Machine-learning estimates, not calculations

[ML-HSE06] baddeleyite-type HfO2, nearest-neighbor pair of Re on the Hf site and a Ba atom occupying a Hf site: binding energy with pair and constituents neutral = 4.42 eV